- bilayer HfZrS6: ML-r²SCAN+rVV10 (remark: this method failed a lab check) work of separation W_sep 0.325 J m-2
- bilayer LuCuP2Se6: ML-r²SCAN+rVV10 (remark: this method failed a lab check) work of separation W_sep 0.265 J m-2
- bilayer LiTaCl6: ML-r²SCAN+rVV10 (remark: this method failed a lab check) work of separation W_sep 0.212 J m-2
- bilayer MnTe: ML-r²SCAN+rVV10 (remark: this method failed a lab check) work of separation W_sep 0.318 J m-2